Surrogate-model predictions

## Si-I, complex formed by Mn at an interstitial site and a Sn substitutional
estimated HSE06 hybrid DFT results
complex binding energy for Sn$_{Si}$[0] + Mn$_{i}$[+] → (Sn$_{Si}$–Mn$_{i}$)[+] (isolated defects minus complex): 0.17 eV

## hafnium oxide HfO$_2$ (Pca2$_1$), complex formed by Li at an interstitial site and a C-on-Hf substitution
ML-estimated HSE06 hybrid DFT results
remark: shallow levels aren't counted
(6-/5-) level relative to the valence band maximum: 6.01 eV

## wurtzite BeO (P6$_3$mc), complex formed by Cu at an interstitial site and a Ge-on-Be substitution
surrogate HSE06 hybrid DFT results
complex binding energy for Ge$_{Be}$[0] + Cu$_{i}$[+] → (Ge$_{Be}$–Cu$_{i}$)[+] (isolated defects minus complex): 0.88 eV

## 4H-SiC, complex formed by F at an interstitial site and a Mg-on-Si substitution
ML-HSE06 hybrid DFT results
complex binding energy for neutral pair from neutral constituents (isolated defects minus complex): 3.21 eV

## beta-Ga$_2$O$_3$, complex formed by a Ta-on-Ga substitution and an In-on-Ga substitution
ML-HSE06 hybrid DFT results
complex binding energy for In$_{Ga}$[0] + Ta$_{Ga}$[2+] → (In$_{Ga}$–Ta$_{Ga}$)[2+] (isolated defects minus complex): 0.03 eV

## B4 ZnO, complex formed by antisite Zn on the O sublattice and a Be-on-Zn substitution
surrogate HSE06 hybrid DFT results
complex binding energy for Fermi energy at mid-gap (isolated defects minus complex): 1.13 eV

## ZB GaAs, complex formed by a Si-on-As substitution and an Al-on-Ga substitution
ML-HSE06 hybrid DFT results
complex binding energy for Fermi energy at mid-gap (isolated defects minus complex): -0.1 eV

## sapphire (Al$_2$O$_3$), complex formed by Na at an interstitial site and an Ag-on-Al substitution
ML-HSE06 hybrid DFT results
remark: shallow levels aren't counted
(+/2+) level relative to the valence band maximum: 0.08 eV

## rutile GeO$_2$ (P4$_2$/mnm), diffusion of interstitial Be, q=+2
surrogate r2SCAN meta-GGA results
migration barrier: 0.7 eV

## anatase TiO2 (I41/amd), Al on Ti's site next to interstitial C
ML-HSE06 hybrid DFT results
complex binding energy for Al$_{Ti}$[-] + C$_{i}$[4+] → (Al$_{Ti}$–C$_{i}$)[3+] (isolated defects minus complex): 1.08 eV

## sinoite (Si$_2$N$_2$O), complex formed by the O vacancy and a Re-on-Si substitution
surrogate HSE06 hybrid DFT results
complex binding energy for Fermi energy at mid-gap (isolated defects minus complex): 1.43 eV

## wurtzite GaN (P6$_3$mc), complex formed by a Zn-on-Ga substitution and a Cd-on-Ga substitution
surrogate HSE06 hybrid DFT results
remark: shallow levels aren't counted
(-/0) level relative to the valence band maximum: 0.43 eV

## hafnium zirconium oxide HfZrO$_4$ (Pc), complex formed by a Te-on-O substitution and a Na-on-Zr substitution, an ordered alloy
surrogate HSE06 hybrid DFT results
complex binding energy for Na$_{Zr}$[0] + Te$_{O}$[4+] → (Na$_{Zr}$–Te$_{O}$)[4+] (isolated defects minus complex): 3.91 eV

## alpha-SnO, complex formed by Fe at an interstitial site and a Mo-on-Sn substitution
surrogate HSE06 hybrid DFT results
complex binding energy for Mo$_{Sn}$[0] + Fe$_{i}$[+] → (Mo$_{Sn}$–Fe$_{i}$)[+] (isolated defects minus complex): 0.43 eV

## zinc-blende InP, complex formed by C at an interstitial site and a Sn-on-In substitution
surrogate HSE06 hybrid DFT results
remark: shallow levels aren't counted
(0/+) level relative to the valence band maximum: 0.87 eV

## diamond-cubic Ge (Fd-3m), As on Ge's site next to interstitial Be
surrogate HSE06 hybrid DFT results
complex binding energy for Fermi energy at the conduction band edge (isolated defects minus complex): 0.42 eV

## 2H-MoS2 (P63/mmc), As on S's site next to N on S's site
ML-estimated HSE06 hybrid DFT results
complex binding energy for As$_{S}$[-] + N$_{S}$[-] → (As$_{S}$–N$_{S}$)[2-] (isolated defects minus complex): -0.13 eV

## zinc-blende AlAs (F$\bar{4}$3m), diffusion of interstitial P, q=+1
estimated r2SCAN meta-GGA results
migration barrier: 0.87 eV

## zinc-blende ZnTe (F$\bar{4}$3m), diffusion of interstitial Be, q=0
ML-r2SCAN meta-GGA results
migration barrier: 0.64 eV

## diamond (C), complex formed by Ni at an interstitial site and Ni at an interstitial site
ML-HSE06 hybrid DFT results
complex binding energy for Ni$_{i}$[-] + Ni$_{i}$[0] → (Ni$_{i}$–Ni$_{i}$)[-] (isolated defects minus complex): 1.31 eV

## cubic GaSb, complex formed by the Ga vacancy and a N-on-Sb substitution
ML-estimated HSE06 hybrid DFT results
complex binding energy for neutral pair from neutral constituents (isolated defects minus complex): 0.36 eV

## monoclinic ZrO$_2$, complex formed by a P-on-O substitution and a Nb-on-Zr substitution
ML-estimated HSE06 hybrid DFT results
complex binding energy for neutral pair from neutral constituents (isolated defects minus complex): 2.24 eV

## AlN (P63mc), Sb migration by the interstitial mechanism, wurtzite, charge 0
surrogate r2SCAN meta-GGA results
migration barrier: 1.33 eV

## 2H-WS2 (P63/mmc), P on S's site next to Te on S's site
surrogate HSE06 hybrid DFT results
complex binding energy for Fermi energy at the conduction band edge (isolated defects minus complex): 0 eV